Estimated by a model fitted to DFT

Crystal; Theory; Remark; Ideal work of separation (W_sep) [J/m2]
MgO2H2(0001) with a GaAs(111)B overlayer; estimated r2SCAN+rVV10; -; 0.5
SrMg2N2(10-11) with a CuAu(110) overlayer; estimated r2SCAN+rVV10; this method failed a lab check: work of separation; 1.4